- a-Ta0.7Sm0.3O2.2 in contact with GaN: ML-r2SCAN with hybrid band edges (remark: a learned potential made the glass; this method failed a lab check; 4f levels left out) electron barrier 1.5 eV
- a-TiO1.22N0.52 in contact with 4H-SiC: ML-r2SCAN with hybrid band edges (remark: a learned potential made the glass; this method failed a lab check) electron barrier -0.9 eV
- a-La0.7Hf0.3O1.41N0.16 in contact with GaN: ML-r2SCAN with hybrid band edges (remark: a learned potential made the glass; this method failed a lab check) electron barrier 1.6 eV
- a-Y0.6P0.4O1.9 in contact with 4H-SiC: ML-r2SCAN with hybrid band edges (remark: a learned potential made the glass; this method failed a lab check) electron barrier 2.1 eV